Predictions of a model fitted to DFT for real and hypothetical materials.

Compound, Method, Remark, φBn [eV]
1L-MoTe2 in contact with TaS2, ML-r2SCAN+rVV10 with HSE06 band edges, this method failed a lab check, 1.43
1L-GeSe in contact with TiC (100), ML-r2SCAN+rVV10 with HSE06 band edges, this method failed a lab check, 1.25
1L-InSe in contact with IrTe2, ML-r2SCAN+rVV10 with HSE06 band edges, this method failed a lab check, 0.84
1L-α-In2Se3 (tetrahedral In down) in contact with Au (111), ML-r2SCAN+rVV10 with HSE06 band edges, this method failed a lab check, 0.56
1L-SnO in contact with MoSi2 (110), ML-r2SCAN+rVV10 with HSE06 band edges, this method failed a lab check, 1.62
monolayer ZrNCl on Ni(110), ML-r2SCAN+rVV10 with HSE06 band edges, this method failed a lab check, 0.00
1L-BiOI in contact with TaS2, ML-r2SCAN+rVV10 with HSE06 band edges, this method failed a lab check, 1.22
monolayer ZrS3 on NbN(100), ML-r2SCAN+rVV10 with HSE06 band edges, this method failed a lab check, 0.16
1L-HfS2 in contact with Td-WTe2, ML-r2SCAN+rVV10 with HSE06 band edges, this method failed a lab check, 0.24
monolayer ZrS2 on Cd(0001), ML-r2SCAN+rVV10 with HSE06 band edges, this method failed a lab check, 0.27
1L-WSe2 in contact with HfSiS, ML-r2SCAN+rVV10 with HSE06 band edges, this method failed a lab check, 1.27
1L-PdSe2 in contact with Rh (110), ML-r2SCAN+rVV10 with HSE06 band edges, this method failed a lab check, 1.04